# Surrogate-model predictions for known or invented materials

In<sub>2</sub>Ti<sub>4</sub>BN (P-3m1)
functional: ML-r2SCAN
plasma energy: 3.01 eV

SnCaO<sub>3</sub> (I4/mcm)
functional: ML-r2SCAN
hole mass: 2.16 m0